These calculated values have been blurred a little, so none is exact.

The table lists the approximate r2SCAN unrelaxed interfacial separation energy per unit area for a-Al2O3 with a Ga3Ag metal gate (remark: a learned potential made the glass) as 0.8 J/m2.
For Ge migration by the interstitial mechanism in MgO (Fm-3m, rock-salt, charge 0), approximate r2SCAN gives the upper-bound migration barrier for 3D percolation as about 0.49 eV.
The approximate r2SCAN value of the three-dimensional migration energy for migration of the Si_Rh–V_Rh pair in fcc Rh (Fm-3m) is 0.97 eV.
If approximate r2SCAN with HSE06 band edges is used for the Dy/InGaP2(001) interface (remark: this method failed a lab check: a barrier's change between two contacts on one III–V crystal; this method failed a lab check: a barrier's change between two nitrides or other such compounds on Si or Ge; 4f levels left out), the resulting hole barrier height is about 1.19 eV.
For Si0.5Ge0.5 on (001) Si with Al substitution for either Ge or Si at the interface (incorporated dose: 1.69x10^14 at/cm2) (remark: the alloy is an ordered stand-in), the impurity segregation energy (interface minus bulk Si0.5Ge0.5) expected from approximate HSE06 is about 0.11 eV.
Here the (2+/0) CTL below the CBM for the complex formed by a nitrogen atom occupying an oxygen lattice site and an aluminum atom occupying a gallium lattice site in InGaZnO4 (P2/m, atomically ordered alloy) is given by approximate HSE06 as about 1.7 eV.
For reference, the approximate HSE06 (2+/+) CTL above the VBM for the complex formed by a sulfur atom occupying a carbon lattice site and an oxygen atom occupying a carbon lattice site in 4H-SiC (P63mc) is about 2.7 eV.
